Estimates, from a fitted model

InN0.8P0.2 features an ML-estimated elastic constant C11 of 180 GPa.
the Ta-Nb-Cr compound TaNbCr features an ML-estimated elastic constant C11 of 314 GPa.